Estimates from a network trained on simulations (not first-principles results).

With ML-r2SCAN with HSE06 band edges, we obtain for a Zr_Y center in yttrium pyrogermanate (Y2Ge2O7) (space group Fd-3m, No. 227) (remark: further charges may be stable) a transition level above valence band (+1/0) of 4.56 eV.